Estimated by a model fitted to DFT

Compound & Theory & Separation work [J m⁻²] \\
\hline
orthorhombic Zr2Se (010)/α-Pt2Si (112) & ML-predicted r2SCAN+rVV10 & 3.13 \\
tetragonal silver aluminum selenide (101)/tetragonal actinium oxychloride (001) & ML-predicted r2SCAN+rVV10 & 0.36 \\